{"compound": "Sr₂RuIr₃Sb₄", "space_group": "P4̄m2", "method": "ML-r2SCAN meta-GGA", "elastic constant (C11) [GPa]": 169}
{"compound": "CsPH₂SO₃", "space_group": "P2₁/c", "method": "ML-r2SCAN meta-GGA", "hole density of states mass [m_e]": 10.9}